Output of a DFT surrogate for possibly hypothetical materials (not simulated directly)

* tetragonal Cd1 Mg4 S5 (I-4): ML-DFT (r2SCAN) (remark: without LO-TO splitting) highest zone-center phonon frequency 357 cm⁻¹
* trigonal As3 Ca2 Cu1 Ga1 Rh1 (01-12) (P3m1): ML-r2SCAN+rVV10 surface energy 0.96 J/m²
* monoclinic Cl4 K1 Sb1 (C2/c): ML-r2SCAN+rVV10 hole mass 3.00 m_e
* rhombohedral Ba1 Mg1 Te2 (0001) (R-3): ML-RPBE adsorption energy of C by RPBE 4.80 eV
* HfZrPOx glass (Hf:Zr:P = 68:24:8): ML-DFT (r2SCAN) (remark: a learned potential made the glass) static dielectric constant 18.5
* film of CuZn(110) on ZnF2(110): ML-r2SCAN+rVV10 with HSE06 band edges electron barrier 1.33 eV
* In0.6875Al0.3125As0.8125P0.1875–GaAs1−xPx (x = 0.0625) heterointerface, coherently strained to (110)-oriented InSb: ML-HSE06 + spin-orbit coupling (remark: this method failed a lab check) electron barrier from the first layer into the second -0.38 eV
* tetragonal Ba2 Cr3 O2 U2 (I4/mmm), neutral point defect V_O, O-rich: ML-DFT (r2SCAN) formation energy 6.29 eV
* trigonal Ag1 K1 O3 Te1 (0001) (P-3): ML-DFT (r2SCAN) ionization potential 4.17 eV
* triclinic K4 S11 Ta2 (P-1): ML-hybrid DFT (HSE06) electronic permittivity 4.21
* monoclinic La1 O4 Ta1 (C2/c), point defect O_i, at the defect's most favorable μ limit: ML-r2SCAN with HSE06 band edges (remark: further charges may be stable) formation energy with Fermi level in mid gap 1.67 eV
* hexagonal Ag4 Ca1 K3 P2 Sb1 (P63mc): ML-r2SCAN+rVV10 bulk modulus 37.9 GPa
* monoclinic As1 In4 S8 (001) (Cm): ML-DFT (r2SCAN) adsorption energy of O by r2SCAN 1.64 eV
* orthorhombic Bi2 O5 Sn1 (210) (Pnma): ML-DFT (r2SCAN) ionization potential 5.78 eV
* rhombohedral Cl5 K4 Na1 (R-3m): ML-hybrid DFT (HSE06) estimated band gap 6.51 eV
* monoclinic CdC5P4H5Cl3 (P21/c): ML-r2SCAN+rVV10 estimated band gap 3.20 eV